Surrogate-model predictions

When Pm-3m LuPd(110) on P63/mmc Nb4AlC3(0001) is calculated with surrogate r²SCAN+rVV10, the work of separation is 3.37 J/m². When hexagonal LaGa2(10-12) on cubic PbTiO3(100) is calculated with surrogate r²SCAN+rVV10 (remark: this method failed a lab check: work of separation), the work of separation is 2.08 J/m². We ran surrogate r²SCAN+rVV10 on cubic ZrRu(110) on cubic PbF2(110) (remark: this method failed a lab check: work of separation) and found that its work of separation is 2.04 J/m². We ran surrogate r²SCAN+rVV10 on hexagonal Ru(0001) on mullite-type Bi2Al4O9(010) (remark: this method failed a lab check: work of separation) and found that its work of separation is 0.69 J/m². We ran surrogate r²SCAN+rVV10 on orthorhombic ScAlN2(010) [wurtzite (10-10)] on cubic BeSe(100) and found that its work of separation is 2.36 J/m². We ran surrogate r²SCAN+rVV10 on FeSi-type PdGa(100) on β-Co(111) and found that its work of separation is 3.17 J/m². When hexagonal SrAg5(11-21) on monoclinic Nb2Se3(10-1) is calculated with surrogate r²SCAN+rVV10, the work of separation is 1.08 J/m². When tetragonal PaAs2(001) on tetragonal MnIr(101) is calculated with surrogate r²SCAN+rVV10, the work of separation is 2.75 J/m². When Pm-3m SrHg(110) on P31c Si3N4(10-10) is calculated with surrogate r²SCAN+rVV10 (remark: this method failed a lab check: work of separation), the work of separation is 2.33 J/m². We ran surrogate r²SCAN+rVV10 on cubic RuSi(100) on NaCl-type NaI(100) and found that its work of separation is 0.96 J/m². We ran surrogate r²SCAN+rVV10 on body-centered cubic W(110) on tetragonal Ca4As2O(101) (remark: this method failed a lab check: work of separation) and found that its work of separation is 2 J/m². We ran surrogate r²SCAN+rVV10 on P63/mmc MoSe2(0001) on P-4m2 AlGaAs2(001) [zincblende (100)] and found that its work of separation is 0.31 J/m².